1. rhombohedral SrCN₂ in R-3m, point defect B_C: an ML model of the study of a defect (r2SCAN+rVV10, against HSE06's band edges, with one trapped carrier's self-interaction removed) (remark: further charges may be stable) defect's formation energy in mid-gap, under the growth that favours it 1.7 eV
2. amorphous 45.1ZrO₂-22Ga₂O₃-32.9GeO₂ (mol%): ML-r2SCAN+rVV10 (remark: a learned potential made the glass) density 5.0 g/cm³
3. cubic TiC₂N₄ in Pn-3m, point defect Tiᵢ: ML-r2SCAN with HSE06 band edges (remark: further charges may be stable) transition level above valence band (+1/0) 2.6 eV
4. hexagonal Mg₃La₅N₇ in P6₃/mmc, La interstitial migration, ion charge: 2, path: the easiest: ML-r2SCAN on a learned potential's paths migration barrier 1.3 eV
5. rhombohedral BaAl₂O₇B₂ in R32, point defect Be_B: ML-HSE (remark: further charges may be stable) transition level above valence band (0/-1) 1.3 eV
6. tetragonal YLaTeC in I4cm: ML-r2SCAN+rVV10 predicted band gap 0.0 eV
7. GaSb/In0.5Al0.5As on GaAs0.5Sb0.5(110): ML-HSE06+SOC (remark: this method failed a lab check) electron barrier from the first layer into the second -0.2 eV
8. amorphous SiO₂/HfO₂ gate stack with 75% Cs–25% Gd oxide dipole layer: ML-r²SCAN (remark: a learned potential made the glass; this method failed a lab check; the HfO2 is largely crystalline) threshold shift -1.77 V
9. amorphous 42ZnO-36GeO₂-22SiO₂ (mol%): ML-r²SCAN (remark: a learned potential made the glass) static dielectric constant 8
10. triclinic Zr₄SiGe₇O₂₄ in P-1: ML-r²SCAN mean electron effective mass 0.7 electron masses
11. C17H17SO3 in P21/m: ML-HSE predicted band gap 2.3 eV
12. monoclinic Al₃YN₄ in Cm: ML-r²SCAN static dielectric constant 10
13. CaPd4Al in P4/mmm, (001) surface: ML-r²SCAN work function 2.6 eV
14. Te dissolved in Pd at 800 K: ML-r²SCAN free energy of segregation to grain boundaries -0.5 eV
15. orthorhombic FeNb₃Ta₂(131) surface in Cmmm: ML-r²SCAN surface energy 2.4 J/m²
16. amorphous Sb₂₉Zr₁₈Se₄₁S₁₂: ML-r2SCAN+rVV10 (remark: a learned potential made the glass) formation energy -0.6 eV/atom